formula & symmetry & method & ε(0) \\
\hline
MoGd$_3$O$_7$ & P2$_1$2$_1$2$_1$ & ML-PBEsol+U & 26.5 \\
Lu2ZnSe4 & Fd-3m & ML-r²SCAN and r²SCAN+rVV10 & 14.2 \\
Ni$_6$CdZn$_4$F$_{23}$ & P2$_1$2$_1$2$_1$ & ML-r²SCAN+U and HSE06 & 6.31 \\
Li2SnO3 & Pnma & ML-r2SCAN & 16.5 \\